Machine-learning estimates, not calculations

ZrO2(100) (P42/nmc) on RuSb2(110) (Pnnm) was studied in surrogate r2SCAN+rVV10, where its interfacial work of separation equals 0.79 J/m2.

Within surrogate r2SCAN+rVV10, CuTe(001) (Pmmn) on CeO2(111) (Fm-3m) (remark: this method failed a lab check: work of separation) is found to have an interfacial work of separation of 0.34 J/m2.

Ta5B6(010) (Cmmm) on CdS(110) (F-43m) was studied in surrogate r2SCAN+rVV10 (remark: this method failed a lab check: work of separation), where its interfacial work of separation equals 1.68 J/m2.

Within surrogate r2SCAN+rVV10, Pm-3m NbIr3(110) on R-3 CaSnO3(10-14) (remark: this method failed a lab check: work of separation) is found to have an interfacial work of separation of 2.42 J/m2.

DyH2(111) (Fm-3m) on Sr2Ge(001) (Pnma) was studied in surrogate r2SCAN+rVV10 (remark: this method failed a lab check: work of separation), where its interfacial work of separation equals 0.85 J/m2.

Cd(10-10) (P63/mmc) on VB2(10-11) (P6/mmm) was studied in surrogate r2SCAN+rVV10, where its interfacial work of separation equals 1.5 J/m2.

the interface between Cd(0001) and SrF2(110) was studied in surrogate r2SCAN+rVV10 (remark: this method failed a lab check: a work of adhesion's change between two substrates), where its interfacial work of separation equals 0.34 J/m2.

MoSi2(001) (I4/mmm) on Hf(0001) (P63/mmc) was studied in surrogate r2SCAN+rVV10, where its interfacial work of separation equals 4.44 J/m2.

Within surrogate r2SCAN+rVV10, the interface between Pb(001) and LiCl(110) (remark: this method failed a lab check: a work of adhesion's change between two substrates) is found to have an interfacial work of separation of 0.27 J/m2.

Within surrogate r2SCAN+rVV10, PtIn2(110) (Fm-3m) on K2S(110) (Fm-3m) (remark: this method failed a lab check: work of separation) is found to have an interfacial work of separation of 0.7 J/m2.

RbAlF4(001) (P4/mbm) on BaO2(001) (I4/mmm) was studied in surrogate r2SCAN+rVV10, where its interfacial work of separation equals 0.15 J/m2.

Ti3Al(10-10) (P63/mmc) on SrAg5(10-10) (P6/mmm) was studied in surrogate r2SCAN+rVV10, where its interfacial work of separation equals 2.76 J/m2.

CdS(0001)B (P63mc) on BN(0001) (P63/mmc) was studied in surrogate r2SCAN+rVV10, where its interfacial work of separation equals 0.31 J/m2.

Within surrogate r2SCAN+rVV10, P4/mmm TiAl(101) on Pa-3 PdAs2(111) is found to have an interfacial work of separation of 2.87 J/m2.

MoTe2(0001) (P63/mmc) on GaGeTe(0001) (R-3m) was studied in surrogate r2SCAN+rVV10, where its interfacial work of separation equals 0.25 J/m2.

Within surrogate r2SCAN+rVV10, the interface between CoAl(110) and Sc-terminated ScB2(0001) (remark: this method has passed no lab check, and failed one on pairs that react) is found to have an interfacial work of separation of 3.68 J/m2.